Estimated by a model fitted to DFT

Within ML-r²SCAN+rVV10, K (100) grown on BaF<sub>2</sub> (111) (remark: this method failed a lab check: work of separation) is found to have an interface separation energy of 0.2 J/m^2.